These calculated values have been blurred a little, so none is exact.

According to approximate r2SCAN+rVV10, the W_sep for P-6m2 TaN(10-10) on I-42d ZnSnSb2(100) (remark: this method failed a lab check: work of separation) equals about 0.76 J/m^2.
The approximate r2SCAN+rVV10 value of the W_sep for a MoO2(010) (P21/c)/GaP(110) (F-43m) stack (remark: this method failed a lab check: work of separation) is about 0.78 J/m^2.
Based on approximate r2SCAN+rVV10, the W_sep for Pnma PtSi(100) on Cmcm ZrGe2(010) is estimated at about 2.9 J/m^2.
The approximate r2SCAN+rVV10 number for the W_sep of a FePd(101) (P4/mmm)/BeO(0001)A (P63mc) stack (remark: this method failed a lab check: work of separation) is 1.61 J/m^2.
Turning to a ZrS3(001) (P21/m)/RbCaF3(110) (Pm-3m) stack, the approximate r2SCAN+rVV10 W_sep amounts to 0.5 J/m^2.
Based on approximate r2SCAN+rVV10, the W_sep for a Ni3Se2(10-11) (R32)/NdB6(111) (Pm-3m) stack is estimated at 1.27 J/m^2.
In approximate r2SCAN+rVV10, the W_sep associated with a Ga(100) (Cmce)/BP(110) (F-43m) stack (remark: this method failed a lab check: work of separation) is about 1.39 J/m^2.
Checked the approximate r2SCAN+rVV10 W_sep for a CuAl(11-2) (C2/m)/CdSnAs2(110) (I-42d) stack (remark: this method failed a lab check: work of separation) and got 1.75 J/m^2.
The short answer is that the approximate r2SCAN+rVV10 W_sep for an Ir3Ge7(110) (Im-3m)/SrAg5(10-10) (P6/mmm) stack is about 2.37 J/m^2.
The approximate r2SCAN+rVV10 number for the W_sep of a TmIn3(100) (Pm-3m)/In2O3(100) (Ia-3) stack (remark: this method failed a lab check: work of separation) is about 2.48 J/m^2.
Entry for P4/mmm CuAu(001) on P2/c ScNbO4(110) (remark: this method failed a lab check: work of separation): approximate r2SCAN+rVV10 W_sep = about 1.1 J/m^2.
In the case of a MgAl2O4(110) (Fd-3m)/BaTiO3(110) (P4mm) stack, the W_sep from approximate r2SCAN+rVV10 is about 2.38 J/m^2.
